Machine-learning estimates, not calculations

* zinc-blende CdTe, Cu on Cd moving with a neighbouring V_Cd in the -3 charge state: surrogate r2SCAN migration enthalpy 1.31 eV
* ZrO2 (space group P21/c), +1 state of Al interstitial, monoclinic: ML-predicted r2SCAN activation energy for migration 2.52 eV
* Y2O3 (space group Ia-3), N migration by the interstitial mechanism, bixbyite, charge +3: ML-estimated r2SCAN kinetic barrier to long-range diffusion 1.03 eV
* YOF (space group R-3m), +2 state of the interstitial Ru atom, rhombohedral: ML-estimated r2SCAN migration barrier 2.17 eV
* Al2O3 (space group R-3c), interstitial Ta atoms with charge +3, corundum: estimated r2SCAN rate-limiting migration barrier 3.43 eV
* SiC (space group P63mc), W migration by the interstitial mechanism, 4H, charge +1: ML-r2SCAN migration energy 2.51 eV
* HfZrO4 (space group Pc), +1 state of N on interstitial sites, ordered ferroelectric: ML-predicted r2SCAN kinetic barrier to long-range diffusion 1.31 eV
* AlN (space group P63mc), Sb migration by the interstitial mechanism, wurtzite, charge +1: surrogate r2SCAN migration enthalpy 1.19 eV
* Si, B on Si moving with a neighbouring V_Si [-2], diamond-cubic: surrogate r2SCAN long-range migration barrier 2.25 eV
* Y3Al5O12 (space group Ia-3d), interstitial As diffusion, garnet, charge -1: surrogate HSE06 migration barrier 0.74 eV
* HfO2, +4 state of diffusing Fe interstitials, monoclinic: ML-predicted r2SCAN hopping barrier for long-range diffusion 3.04 eV
* bixbyite In2O3, Lu atom at an interstitial site carrying total charge +3: ML-estimated r2SCAN migration barrier 1.84 eV
* rock-salt MgO, B(i) with charge +1: ML-r2SCAN migration energy 2.08 eV
* SnO (space group P4/nmm, #129), interstitial vanadium diffusion, tetragonal, +1 charge state: estimated r2SCAN meta-GGA migration barrier 0.91 eV
* germanium, Re_Ge–V_Ge complex [-1]: ML-HSE06 hopping barrier for long-range diffusion 1.91 eV
* BN, Sr on B moving with a neighbouring V_B carrying total charge -4, zinc-blende: ML-predicted r2SCAN migration energy 3.67 eV
* TiC (space group Fm-3m), Se migration by the vacancy mechanism, rock-salt, on C's site, paired with a vacancy of C: ML-estimated r2SCAN hopping barrier for long-range diffusion 4.7 eV
* diamond, Ti(C) diffusing via V(C) in the 0 charge state: estimated HSE06 kinetic barrier to long-range diffusion 8.9 eV
* AlAs (space group F-43m), interstitial Zr atom, q = +2, zinc-blende: estimated HSE06 hopping barrier for long-range diffusion 1.91 eV
* zinc-blende GaSb, +1 state of F_int: ML-estimated HSE06 migration enthalpy 1.36 eV
* rutile SnO2, mobile interstitial Pd [0]: estimated HSE06 energy barrier for diffusion (excluding formation) 0.35 eV
* ZnO (space group P63mc), vacancy-mediated zirconium diffusion, wurtzite, on Zn's site, paired with a vacancy of Zn, charge 0: ML-predicted r2SCAN migration barrier 1.46 eV
* BeO (space group P63mc), Sb in interstitial configuration in the +3 charge state, wurtzite: ML-estimated r2SCAN migration energy 2.61 eV
* WSe2 (space group P63/mmc), migration of interstitial Ti, bulk 2H, charge 0: ML-estimated HSE06 kinetic barrier to long-range diffusion 1.54 eV